Calculated results with some random noise added

o-hafnium dioxide (space group Pca21, No. 29), oxygen self-interstitial complexed with titanium replacing hafnium by approximate HSE06 hybrid DFT → charge-state transition level (0/2-) referenced to the VBM 2.6 eV